crystal & space group & system & functional & remark & result \\
\hline
amorphous Sr71As29 oxynitride with 17% N & - & - & an ML model of a learned potential & - & dens. 4.32 g/cc \\
Sn(100) on Mo2N(100) (anti-anatase structure) & - & - & ML-r2SCAN+rVV10 & this method failed a lab check & work of separation 2.14 J/m2 \\
BeSi2As2 & I-4m2 & - & ML-r2SCAN+rVV10 & - & electron effective mass m* 0.33 mₑ \\
Ti6Pd16Ge7 & R3m & - & ML-r2SCAN, quasi-harmonic to first order & - & r²SCAN orientation-averaged coefficient of linear thermal expansion at 300 K 11.6 ×10⁻⁶ K⁻¹ \\
amorphous Si61Te31S8 & - & - & ML-HSE06 hybrid DFT & a learned potential made the glass & predicted electronic gap not counting tail states 1.79 eV \\
CaFeSi2 & P21/m & (1 0 0) surface plane & ML-r2SCAN+rVV10 & - & workfunction 2.66 eV \\
cubic CuI(110)/TiO2(110) (P42/mnm) heterojunction & - & - & ML-r2SCAN+rVV10 with HSE06 band edges & - & barrier height for holes going from CuI to TiO2 2.51 eV \\
a-Y2O3–SrO–ZrO2 (65.3 mol% Y2O3, 24.8 mol% SrO, 9.9 mol% ZrO2) & - & - & ML-r2SCAN with HSE06's shift & a learned potential made the glass; this method failed a lab check & predicted Tauc optical gap 5.08 eV \\
Lu5Mo2C5 & I4/mmm & (1 1 0) surface plane & ML-r2SCAN meta-GGA & - & specific surface energy 1.53 J/m2 \\
BaIrO4 & C2/c & neutral O vacancy (V_O), O-rich & ML-r2SCAN meta-GGA & - & defect formation enthalpy ΔH_f 1.67 eV \\
amorphous Fe62P31W7 & - & - & ML-r2SCAN meta-GGA & a learned potential made the glass; the modulus is about 15% above a fully relaxed glass's & elastic modulus 157 GPa \\
Co7SbPt10 & Cmcm & (0 1 0) surface plane & ML-r2SCAN meta-GGA & - & workfunction 4.91 eV \\
Si(110) covered by BeCu & - & - & ML-r2SCAN meta-GGA & - & areal energy density of the interface 1.10 J/m2 \\
a-Si0.45Hf0.32Al0.23O0.75N0.75 & - & - & ML-r2SCAN meta-GGA & a learned potential made the glass & ε_s 12.2 \\
ThIrGe & P63/mmc & - & ML-r2SCAN meta-GGA & - & shear modulus 34.1 GPa \\
Tl(0001) on SiC(110) (zinc blende structure) & - & - & ML-r2SCAN+rVV10 & this method failed a lab check & work of separation 1.34 J/m2 \\
2L-CdThS4 & - & - & ML-r2SCAN+rVV10 & this method failed a lab check & work of separation 0.368 J/m2 \\
GdSc3O6 & Pbca & - & ML-r2SCAN meta-GGA & - & hole effective mass 4.7 mₑ \\
AcH(SiN2) & P21/m & - & ML-r2SCAN meta-GGA & - & electron effective mass m* 0.85 mₑ \\
ZnTe(110) covered by VRh & - & - & ML-r2SCAN with HSE06 band edges & this method failed a lab check & electron Schottky barrier 1.04 eV \\
V6MoS14 & P63/m & - & ML-r2SCAN meta-GGA & - & ħω_p 0.46 eV \\
GdV & C2/c & - & ML-r2SCAN meta-GGA & - & formation energy per atom 0.13 eV per atom \\
LiMgZn2NiAg & Pnma & - & ML-r2SCAN meta-GGA & - & predicted E_gap 0.00 eV \\
Zr3In/a-ZrO2 gate stack & - & - & ML-r2SCAN meta-GGA & a learned potential made the glass & unrelaxed W_sep 3.43 J/m2 \\